cubic Pt3Bi2S2 in I213 / ML-r²SCAN / shear modulus 13.7 GPa